A fitted model's guesses for known or invented materials (not first-principles results):

With ML-r²SCAN, we obtain for rhombohedral AlInNd2O6 (space group R-3c, No. 167) an optical dielectric constant of 4.3. Calculations on cubic BiCs3Te3 (space group P213, No. 198) with ML-r²SCAN yield an electronic contribution to the dielectric constant from r2SCAN of 4.7. With ML-r2SCANh, we obtain for Cs3IO5 (space group P4/nmm) an optical dielectric constant of 2.7. Calculations on orthorhombic Al2STe2 (space group Imm2, No. 44) with ML-r2SCAN and r2SCAN+rVV10 yield an optical dielectric constant of 6.1. Calculations on tetragonal sodium lutetium fluoride (space group I41/a, No. 88) with ML-r²SCAN yield an optical dielectric constant of 2.2. Calculations on triclinic Al6Ga5In5O24 (space group P-1, No. 2) with ML-r²SCAN yield an electronic contribution to the dielectric constant from r2SCAN of 3.6. With ML-HSE06, we obtain for cubic LaNbO6Sr2 (space group Fm-3m, No. 225) an optical dielectric constant of 4.0. With ML-HSE06, we obtain for Al4SbAs3 (space group P-43m) an optical dielectric constant of 9. Calculations on rhombohedral CuF6Mn (space group R-3, No. 148) with ML-HSE06 yield an optical dielectric constant of 3.0. With ML-HSE06, we obtain for Na3Li2P5I6Br9 (space group P3) an optical dielectric constant of 3.7. Calculations on orthorhombic barium metatantalate (space group Pmma, No. 51) with ML-r²SCAN yield an electronic contribution to the dielectric constant from r2SCAN of 4.7. With ML-r²SCAN, we obtain for Tl2ZnTe2 (space group Ibam) an electronic contribution to the dielectric constant from r2SCAN of 11. With ML-r2SCAN+U and HSE06, we obtain for monoclinic As2BaO8Si (space group C2/m, No. 12) an optical dielectric constant of 2.9. Calculations on trigonal GeMoS3Se (space group P3m1, No. 156) with ML-HSE06 yield an optical dielectric constant of 10. With ML-r²SCAN, we obtain for orthorhombic Cl8Li6Mg (space group Cmce, No. 64) an electronic contribution to the dielectric constant from r2SCAN of 2.8. With ML-HSE06, we obtain for Cu2AlBSe4 (space group I-4) an optical dielectric constant of 7.1. With ML-r²SCAN, we obtain for monoclinic Cu2O6RuSr (space group P21, No. 4) an optical dielectric constant of 9. Calculations on cubic F6NaRb2Rh (space group Fm-3m, No. 225) with ML-r²SCAN yield an optical dielectric constant of 2.4. Calculations on monoclinic Al3Ga3La4O15 (space group Cc, No. 9) with ML-r²SCAN yield an optical dielectric constant of 4.0. With ML-r²SCAN, we obtain for rhombohedral zinc hexafluorostannate (space group R-3, No. 148) an optical dielectric constant of 2.3. With ML-PBE0, we obtain for hexagonal CaFN3 (space group P-6m2, No. 187) an optical dielectric constant of 2.4. Calculations on La(OH)2Cl (space group Pnma) with ML-HSE06 yield an optical dielectric constant of 3.2. Calculations on tetragonal Ba3Ca2H3O10Y3 (space group P4/mmm, No. 123) with ML-HSE06 yield an optical dielectric constant of 3.6. Calculations on orthorhombic Au2GeRaSe4 (space group I222, No. 23) with ML-r2SCAN and r2SCAN+rVV10 yield an optical dielectric constant of 7.0. Calculations on ZnAl2P2S (space group Imm2) with ML-HSE06 yield an optical dielectric constant of 6.6. Calculations on triclinic F4GeMg (space group P-1, No. 2) with ML-r2SCAN and r2SCAN+rVV10 yield an optical dielectric constant of 2.6. With ML-r²SCAN, we obtain for half-Heusler BiHfRh an electronic contribution to the dielectric constant from r2SCAN of 18. Calculations on Zn3In2S6 (space group R3) with ML-HSE06 yield an optical dielectric constant of 5.3. With ML-r²SCAN, we obtain for monoclinic Ba7Cd3Hf2O26Sn4Zn4 (space group C2, No. 5) an electronic contribution to the dielectric constant from r2SCAN of 4.2. With ML-HSE06, we obtain for monoclinic Cu2MnO7P (space group Cm, No. 8) an optical dielectric constant of 4.5. With ML-HSE06, on the structure from r2SCANh, we obtain for monoclinic As13Ca6N3P2Sn6 (space group P21/m, No. 11) an electronic contribution to the relative permittivity at the HSE06 level of 11. Calculations on orthorhombic AuRbSe3U (space group Cmcm, No. 63) with ML-HSE06 yield an optical dielectric constant of 6.3.